Machine-learning estimates, not calculations

estimated r²SCAN+rVV10 predicts that NbGa₃(101)/Au(110) has an interface separation energy of 2.66 J m-2.